Estimates, from a fitted model

Columns: ML-estimated total thermal conductivity [W/(cm K)]; ML-estimated highest phonon frequency [cm⁻¹]
SmSc2Bi2, 0.051, 216
Ba4GeS6, 0.0092, 396
YCoSb, 0.0245, 228
Ba2MgAsP, 0.0105, 299
Rb2TlPdAuI12, 0.00354, 218
La0.85Cl0.15F3, 0.0206, 583
AlCoS2, 0.051, 446
LiY0.84Lu0.16F4, 0.0464, 484
Ca2.98Zn0.02Al2Si3O12H0.28, 0.055, 1119
IrPS, 0.224, 508
InSbTe3, 0.0052, 162
Zn0.88Fe0.12Se, 0.0379, 243
CaMgO6Sn2, 0.054, 697
K9SbTe6, 0.0065, 181
orthorhombic Cu2SnO3 (Imm2, orthorhombic), 0.0423, 664
La(AlSe2)3, 0.0082, 409
Zr0.5Ti0.5CoSb, 0.117, 270
Cd0.76Sr0.24F2, 0.0159, 375
Nd4Ti(SeO)4, 0.0154, 541
AgGe0.05Sb0.95S2, 0.00394, 347
SbS3Bi3, 0.0064, 257
Rb7Li3PbCl12, 0.00460, 258
CsErTi2O6, 0.0162, 831
Cs6InSb3, 0.00454, 169